Surrogate-model predictions

Within estimated r²SCAN+rVV10, cobalt aluminide (110)/lanthanum fluoride selenide (10-10) (remark: this method failed a lab check: work of separation) is found to have a work of separation of 0.5 J/m².

Fm-3m HoS(100) on Pm-3m HfRu(111) was studied in estimated r²SCAN+rVV10, where its work of separation equals 2.6 J/m².

Within estimated r²SCAN+rVV10, PdCoO2 (01-15)/hexagonal cadmium sulfide (11-20) (remark: this method failed a lab check: work of separation) is found to have a work of separation of 1.3 J/m².

Within estimated r²SCAN+rVV10, InPS4 (100)/copper cadmium germanium selenide (001) is found to have a work of separation of 0.3 J/m².

monoclinic alumina (100)/AlInAs2 (001) [zincblende (100)] was studied in estimated r²SCAN+rVV10, where its work of separation equals 0.5 J/m².

Within estimated r²SCAN+rVV10, chromium (100)/strontium nitride iodide (10-14) (remark: this method failed a lab check: work of separation) is found to have a work of separation of 1.1 J/m².

Within estimated r²SCAN+rVV10, molybdenum disilicide (110)/cubic zinc sulfide (111)B (remark: this method failed a lab check: work of separation) is found to have a work of separation of 1.1 J/m².

Within estimated r²SCAN+rVV10, the CuZn (110)/scheelite-structured calcium tungstate (001) interface (remark: this method failed a lab check: a work of adhesion's change between two substrates) is found to have a work of separation of 0.4 J/m².

Pnma TiB(210) on Pnma SrCaGe(001) was studied in estimated r²SCAN+rVV10 (remark: this method failed a lab check: work of separation), where its work of separation equals 1.8 J/m².

Ce(001) on SiO2(111) (α-cristobalite structure) was studied in estimated r²SCAN+rVV10 (remark: this method failed a lab check: a work of adhesion's change between two substrates), where its work of separation equals 1.7 J/m².

scandium vanadate (110)/lanthanum niobate (010) was studied in estimated r²SCAN+rVV10, where its work of separation equals 1.1 J/m².

P6/mmm YB2(11-20) on P63/mmc PtSn(10-11) was studied in estimated r²SCAN+rVV10, where its work of separation equals 3 J/m².